Estimated by a model fitted to DFT

At the ML-r2SCAN+rVV10 level, a KCl(100) [Fm-3m]/BiOI(001) [P4/nmm] stack shows an interface separation energy of 0.18 J m-2. At the ML-r2SCAN+rVV10 level, a W₅Si₃(110) [I4/mcm]/Y₄C₅(010) [Pbam] stack shows an interface separation energy of 3.98 J m-2. At the ML-r2SCAN+rVV10 level, a SiC(100) [F-43m]/BaMg₂P₂(0001) [P-3m1] stack shows an interface separation energy of 2.35 J m-2. At the ML-r2SCAN+rVV10 level, an Ag₂F(01-11) [P-3m1]/AgCu₂PS₄(010) [Pmn2₁] stack (remark: this method failed a lab check: work of separation) shows an interface separation energy of 0.74 J m-2. At the ML-r2SCAN+rVV10 level, a Cu₂SnTe₃(010) [Imm2]/LaYO₃(100) [Pnma] stack (remark: this method failed a lab check: work of separation) shows an interface separation energy of 0.94 J m-2. According to ML-r2SCAN+rVV10, a TiW(111) [Fd-3m] [bcc (111)]/YSi₂(11-20) [P6/mmm] stack has an interface separation energy of 3.46 J m-2. At the ML-r2SCAN+rVV10 level, the SrVO₃(110)/Re(0001) interface (remark: this method has passed no lab check, and failed one on pairs that react) shows a work of interfacial separation per unit area of 1.63 J m-2. At the ML-r2SCAN+rVV10 level, an Yb₃Si₅(10-11) [P-62m]/MoS₂(0001) [P6₃/mmc] stack (remark: this method failed a lab check: work of separation) shows an interface separation energy of 0.86 J m-2. At the ML-r2SCAN+rVV10 level, Pnma BiF3(010) on P42/mnm ZnF2(110) shows an interface separation energy of 0.71 J m-2. According to ML-r2SCAN+rVV10, a BaNb₄O₆(001) [P4/mmm]/MoSi₂(001) [I4/mmm] stack has an interface separation energy of 1.49 J m-2. According to ML-r2SCAN+rVV10, a Zr₃Al₃C₅(0001) [P6₃/mmc]/PdF₄(110) [Fdd2] stack (remark: this method failed a lab check: work of separation) has an interface separation energy of 7.01 J m-2. At the ML-r2SCAN+rVV10 level, RuAl(110) on BeAl2O4(100) (olivine structure) (remark: this method failed a lab check: a work of adhesion's change between two substrates) shows a work of interfacial separation per unit area of 1.55 J m-2.